crystal & space group & method & maximum theoretical PV efficiency for a 0.5-micrometer-thick absorber (direct absorption only) [%] \\
\hline
Li2SrPtI6 & R3 & ML-r²SCAN shifted to the HSE06 gap + spin-orbit coupling & 13.6 \\
orthorhombic Cs2LiAlH6 & Fddd, no. 70 & ML-r²SCAN shifted to the HSE06 gap & 0.0 \\
monoclinic Pr2Mg3AlAsSe3S3 & Cm, no. 8 & ML-r²SCAN+rVV10 shifted to the HSE06 gap & 8.7 \\
monoclinic Y2MnCu2As2Se9 & Cc, no. 9 & ML-r²SCAN shifted to the HSE06 gap & 25.1 \\
trigonal CaTiTeO6 & P-31c, no. 163 & ML-r²SCAN shifted to the HSE06 gap & 0.1 \\
trigonal KLiPdF6 & P312, no. 149 & ML-r²SCAN shifted to the HSE06 gap & 0.0 \\
C10H8SnN10 & P21/c & ML-r²SCAN+rVV10 shifted to the HSE06 gap & 4.3 \\
K3Y2InSe6 & C2/m & ML-r²SCAN+rVV10 shifted to the HSE06 gap & 9.2 \\
Cs2RbEuF6 & P3m1 & ML-r²SCAN shifted to the HSE06 gap & 0.1 \\
orthorhombic SrCe(VO4)2 & P2221, no. 17 & ML-r²SCAN shifted to the HSE06 gap & 1.0 \\
triclinic C6N10 & P-1, no. 2 & ML-r²SCAN+rVV10 shifted to the HSE06 gap & 9.9 \\
Ca3SrTe4 & C2/c & ML-r²SCAN+rVV10 shifted to the HSE06 gap & 2.4 \\
Mn7CdPd16F48 & P42nm & ML-r²SCAN+U shifted to the HSE06 gap & 21.8 \\
NiRu11O48 & P1 & ML-r²SCAN+rVV10 shifted to the HSE06 gap & 17.9 \\
Sr4PtTaO8 & Cmmm & ML-r²SCAN+U shifted to the HSE06 gap & 5.1 \\
tetragonal CuCa14ZnO16 & P4/mmm, no. 123 & ML-r²SCAN shifted to the HSE06 gap & 2.5 \\
C14H16N2Hg4 & Pc & ML-r²SCAN+rVV10 shifted to the HSE06 gap & 1.1 \\
Ba2CdBi2 & Ibam & ML-r²SCAN+rVV10 shifted to the HSE06 gap & 15.3 \\
orthorhombic Li2CaH4 & Pbam, no. 55 & ML-r²SCAN shifted to the HSE06 gap & 0.0 \\
C4H17MnN3O10Cr & P-1 & ML-r²SCAN+U+rVV10 shifted to the HSE06 gap & 0.3 \\
orthorhombic Na6SrCa2Zr3F24 & Imm2, no. 44 & ML-r²SCAN shifted to the HSE06 gap & 0.0 \\
cubic NaLiSb2F12 & Fm-3m, no. 225 & ML-r²SCAN shifted to the HSE06 gap & 0.0 \\
orthorhombic Li4CaN3H3 & Imm2, no. 44 & ML-r²SCAN shifted to the HSE06 gap & 1.4 \\
rhombohedral CsNpF6 & R-3, no. 148 & ML-r²SCAN shifted to the HSE06 gap & 0.1 \\
trigonal LaPtPuTe6 & P-31c, no. 163 & ML-r²SCAN+U shifted to the HSE06 gap & 18.4 \\
FeIr2O8(O2) & P-1 & ML-r²SCAN+rVV10 shifted to the HSE06 gap & 27.6 \\
monoclinic CaTi2Na2N4 & Cm, no. 8 & ML-r²SCAN shifted to the HSE06 gap & 3.2 \\
tetragonal Mg30HgVO32 & P4/mmm, no. 123 & ML-r²SCAN+U shifted to the HSE06 gap & 2.9 \\
orthorhombic Ti2WO6 & Pnc2, no. 30 & ML-r²SCAN+U shifted to the HSE06 gap & 23.0 \\
trigonal SrZr(PO4)2 & P-3m1, no. 164 & ML-r²SCAN shifted to the HSE06 gap & 0.1 \\
monoclinic GdCdB5O10 & P21/c, no. 14 & ML-r²SCAN shifted to the HSE06 gap & 0.0 \\
rhombohedral HfVBr6 & R3, no. 146 & ML-r²SCAN+U+rVV10 shifted to the HSE06 gap & 3.1 \\